Calculated results with some random noise added

Calculations on S on O's site next to Zn on Ga's site in monoclinic Ga2O3 with approximate HSE06 (remark: S_O(+4) may not be converged; the host may rearrange around S_O(+4)) yield an association energy for S_O(+4) + Zn_Ga(-1) → S_O–Zn_Ga(+3) of 2.2 eV.
With approximate HSE06, we obtain for Mg in place of one Ga atom next to Mg substituting for Ga in wurtzite GaN a charge-conserving binding energy for Mg_Ga(-1) + Mg_Ga(0) → Mg_Ga–Mg_Ga(-1) of -0.1 eV.
With approximate HSE06, we obtain for an extra, interstitial H atom beside a Cl atom occupying a Se site in bulk 2H-WSe2 a binding energy (positive if they attract) (Cl_Se(0) + H_i(0) + e⁻ → Cl_Se–H_i(-1)) of 1.07 eV.
Calculations on the Be_Si-F_C complex in 4H-SiC (P63mc) with approximate HSE06 yield a charge-conserving binding energy for Be_Si(-2) + F_C(+1) → Be_Si–F_C(-1) of 2.48 eV.
With approximate HSE06, we obtain for a vacancy on the O sublattice and an interstitial H atom side by side in Hf0.5Zr0.5O2 in hafnia's polar orthorhombic form, with Hf and Zr in alternate (001) planes a fixed-charge binding energy for v_O(0) + H_i(-1) → v_O–H_i(-1) of 0.53 eV.
Calculations on S on O's site next to Sr on Hf's site in monoclinic HfO2 with approximate HSE06 yield a binding energy (positive if they attract) (S_O(+2) + Sr_Hf(-2) → S_O–Sr_Hf(0)) of 1.68 eV.
Calculations on the nearest-neighbour configuration of the Zn_Al substitutional defect and C at a site normally held by N in wurtzite AlN with approximate HSE06 yield an energy released by the reaction C_N(-1) + Zn_Al(-1) → C_N–Zn_Al(-2) of -0.6 eV.
With approximate HSE06, we obtain for a complex of Mg on the Al site and substitutional Zr on the Al sublattice in α-Al2O3 a binding energy evaluated at the valence band's top of -0.12 eV.